ML-r2SCAN+rVV10 gives KNa2Ag3Se3 (space group P21/c) a ΔHf of -0.75 eV/atom.

ML-r²SCAN predicts that SrCrCuAs2 (space group I-4m2) has a ΔHf of -0.68 eV/atom.

ML-r²SCAN predicts that CuRuO3F (space group P-1) has a ΔHf of -1.15 eV/atom.

ML-r²SCAN predicts that rubidium titanium oxide (Rb2Ti6O13) (space group C2/m) has a ΔHf of -3.20 eV/atom.